Properties predicted by machine learning (not calculations).

| Crystal | Space group | Case | Theory | Result |
|---|---|---|---|---|
| K2CaW3I11 | R-3, #148 | - | ML-r²SCAN | shear modulus 5.0 GPa |
| Sr2YBiSe5 | C2, #5 | calculated at 300 K | ML-r²SCAN | phonon thermal conductivity of the isotopically pure crystal 1.24 W/m-K |
| Mn4CoPd3 | Amm2, #38 | (011) face | ML-r²SCAN | work function φ 4.13 eV |
| LiTl2AsS2 | I-4m2 | at 300 K | ML-r2SCAN+rVV10 | phonon thermal conductivity of the isotopically pure crystal 2.17 W/m-K |